Surrogate-model predictions

Compound & Symmetry & Case & Method & Result \\
\hline
SiO2 & P3221 & interstitial Zr diffusion, α-quartz, charge +4 & ML-predicted HSE06 & migration energy 1.05 eV \\
Si2N2O & Cmc21 & strontium migration by the interstitial mechanism, orthorhombic, charge +2 & surrogate HSE06 & migration barrier 1.11 eV \\
4H-SiC & - & As_i with charge +1 & ML-predicted r2SCAN & activation energy for migration 2.2 eV \\
Si & - & Y_Si–V_Si complex in charge state +1, diamond-cubic & ML-estimated r2SCAN & rate-limiting migration barrier 2.34 eV \\
Si3N4 & P63/m & Ga migration by the interstitial mechanism, β-phase, charge +3 & estimated HSE06 & migration barrier 0.12 eV \\
ZrO2 & P42/nmc & Hf migration by the vacancy mechanism, tetragonal, on Zr's site, paired with a vacancy of Zr, charge -4 & ML-predicted HSE06 & activation energy for migration 3.3 eV \\
zinc-blende GaP & - & Ni interstitial with charge +2 & ML-estimated HSE06 & migration enthalpy 0.9 eV \\
Ge & Fd-3m & Sn migration by the vacancy mechanism, diamond-cubic, on Ge's site, paired with a vacancy of Ge, charge +2 & ML-predicted r2SCAN & hopping barrier for long-range diffusion 1.37 eV \\
wurtzite GaN & - & interstitial Nb in charge state +2 & surrogate r2SCAN & migration barrier 1.52 eV \\
HfSiO4 & - & diffusing As interstitials carrying total charge +1, zircon-type & surrogate HSE06 & diffusion barrier 0.76 eV \\
MgO & - & +1 state of Fe interstitial, rock-salt & estimated r2SCAN & diffusion barrier 0.26 eV \\
Y2O3 & Ia-3 & interstitial Na atoms in charge state +1, bixbyite & ML-estimated r2SCAN & rate-limiting migration barrier 1.41 eV \\
ZnS & - & As(S) diffusing via V(S) [+1], zinc-blende & ML-r2SCAN & migration barrier 1.79 eV \\
BeO & - & mobile interstitial N carrying total charge +1, wurtzite & ML-predicted HSE06 & diffusion barrier 2.42 eV \\
CdTe & - & Ar interstitial with charge 0, zinc-blende & estimated r2SCAN & rate-limiting migration barrier 0.74 eV \\
ZnO & - & interstitial B atom [+1], wurtzite & ML-r2SCAN & energy barrier for diffusion (excluding formation) 1.07 eV \\